Learned estimates of DFT results for possibly hypothetical materials.

Crystal; Method; Remark; Estimated optical gap E_opt from Tauc extrapolation [eV]
amorphous Si61La26P13 oxide; ML-r2SCAN with HSE06's shift; "a learned potential made the glass; this method failed a lab check"; 6.68
(B2O3)0.664(La2O3)0.206(SiO2)0.131 glass; ML-r2SCAN with HSE06's shift; "a learned potential made the glass; this method failed a lab check"; 6.70
(Nb2O5)0.351(SiO2)0.405(HfO2)0.243 glass; ML-r2SCAN with HSE06's shift; "a learned potential made the glass; this method failed a lab check"; 4.43
(SiO2)0.623(B2O3)0.093(CaO)0.164(TiO2)0.12 glass; ML-r2SCAN with HSE06's shift; "a learned potential made the glass; this method failed a lab check"; 4.74
Zr0.52Hf0.37Sc0.11O1.119N0.551 glass; ML-r2SCAN with HSE06's shift; "a learned potential made the glass; this method failed a lab check"; 3.39
(Al2O3)0.513(B2O3)0.168(ZrO2)0.319 glass; ML-r2SCAN with HSE06's shift; "a learned potential made the glass; this method failed a lab check"; 5.57
amorphous Ge-doped HfO₂ (6 cation % Ge); ML-r2SCAN with HSE06's shift; "a learned potential made the glass; this method failed a lab check"; 5.40
Sb59Se11S30 glass; ML-r2SCAN with HSE06's shift; "a learned potential made the glass; this method failed a lab check"; 0.63
(La2O3)0.54(Bi2O3)0.46 glass; ML-r2SCAN with HSE06's shift; "a learned potential made the glass; this method failed a lab check"; 3.30
(Ta2O5)0.685(In2O3)0.117(PbO)0.198 glass; ML-r2SCAN with HSE06's shift; "a learned potential made the glass; this method failed a lab check"; 4.46
amorphous C90La10 oxynitride with 55% N; ML-r2SCAN with HSE06's shift; "a learned potential made the glass; this method failed a lab check"; 3.68
Bi0.84B0.16O1.091N0.273 glass; ML-r2SCAN with HSE06's shift; "a learned potential made the glass; this method failed a lab check"; 2.62
(HfO2)0.848(Nb2O5)0.087(SiO2)0.065 glass; ML-r2SCAN with HSE06's shift; "a learned potential made the glass; this method failed a lab check"; 4.45
amorphous Hf34La29Si27W10 oxide; ML-r2SCAN with HSE06's shift; "a learned potential made the glass; this method failed a lab check"; 4.68
(TiO2)0.47(SrO)0.23(TeO2)0.208(La2O3)0.093 glass; ML-r2SCAN with HSE06's shift; "a learned potential made the glass; this method failed a lab check"; 4.02
Si0.87Al0.13O1.383N0.368 glass; ML-r2SCAN with HSE06's shift; "a learned potential made the glass; this method failed a lab check"; 5.90